ML estimates for materials that may not exist

monoclinic Sr2MoO4F (C2/m, #12)
functional: ML-r²SCAN+U
bulk modulus: 107 GPa